Calculated results with some random noise added

{"formula": "monoclinic Ga2O3", "case": "Si substituting for Ga adjacent to the C-on-O substitution", "xc": "approximate HSE06", "binding energy of the pair in charge state 0 [eV]": 0.62}
{"formula": "zinc-blende SiC", "case": "B on the Si sublattice directly beside C on the Si sublattice", "xc": "approximate HSE06", "defect-pair binding energy for B_Si(+1) + C_Si(0) → B_Si–C_Si(+1) [eV]": 0.84}